{"formula": "Ba3Fe2Ge8Nb2Y3", "sg": "P-1", "case": "Ba/Y site exchange, charge: 0", "xc": "ML-r²SCAN", "site-exchange energy for two neighboring atoms [eV]": 1.08}
{"formula": "V2Co3Ga3", "sg": "Immm", "case": "V and Co on each other's sites, charge: 0", "xc": "ML-r²SCAN", "site-exchange energy for two neighboring atoms [eV]": 0.51}
{"formula": "AlCo2Mg2Rh2Sn", "sg": "F-43m", "case": "Rh/Mg site exchange, charge: 0", "xc": "ML-r²SCAN", "site-exchange energy for two neighboring atoms [eV]": 1.35}
{"formula": "O9Sr4Ta2", "sg": "P2_1/c", "case": "Sr/Ta site exchange, charge: 0", "xc": "ML-r²SCAN", "site-exchange energy for two neighboring atoms [eV]": 3.49}
{"formula": "CsWAsO6", "sg": "Ima2", "case": "As and W on each other's sites, charge: 0", "xc": "ML-r²SCAN", "site-exchange energy for two neighboring atoms [eV]": 1.17}
{"formula": "La2Ni14Rh3Si17", "sg": "P-1", "case": "Si/Ni site exchange, charge: 0", "xc": "ML-r²SCAN", "site-exchange energy for two neighboring atoms [eV]": 1.44}
{"formula": "AtBaO9V3", "sg": "P2_12_12_1", "case": "At/Ba site exchange, charge: 0", "xc": "ML-r²SCAN", "site-exchange energy for two neighboring atoms [eV]": 2.26}
{"formula": "GaPr3Te2", "sg": "C2/m", "case": "Ga/Te site exchange, charge: 0", "xc": "ML-r2SCAN+rVV10", "site-exchange energy for two neighboring atoms [eV]": 1.35}
{"formula": "Bi4O12Ti3", "sg": "I-43d", "case": "Bi/Ti site exchange, charge: 0", "xc": "ML-r²SCAN", "site-exchange energy for two neighboring atoms [eV]": 2.01}
{"formula": "Al7BP8", "sg": "F-43m", "case": "B/Al site exchange, charge: 0", "xc": "ML-r2SCAN+rVV10", "site-exchange energy for two neighboring atoms [eV]": 0.28}
{"formula": "Ba2Pd3Ga", "sg": "Cmcm", "case": "Ba and Ga on each other's sites, charge: 0", "xc": "ML-r²SCAN", "site-exchange energy for two neighboring atoms [eV]": 2.18}
{"formula": "BiGaO6Te", "sg": "P312", "case": "Ga/Te site exchange, charge: 0", "xc": "ML-r²SCAN", "site-exchange energy for two neighboring atoms [eV]": 1.88}
{"formula": "MoNi2Si4", "sg": "Immm", "case": "Ni/Mo site exchange, charge: 0", "xc": "ML-r²SCAN", "site-exchange energy for two neighboring atoms [eV]": 1.66}
{"formula": "TiAlP", "sg": "Cc", "case": "Al and Ti on each other's sites, charge: 0", "xc": "ML-r²SCAN", "site-exchange energy for two neighboring atoms [eV]": 2.01}
{"formula": "PdSiU", "sg": "Pnma", "case": "Pd/Si site exchange, charge: 0", "xc": "ML-r²SCAN", "site-exchange energy for two neighboring atoms [eV]": 1.16}
{"formula": "Bi2Co4O9", "sg": "Pbam", "case": "Co/Bi site exchange, charge: 0", "xc": "ML-r²SCAN", "site-exchange energy for two neighboring atoms [eV]": 2.79}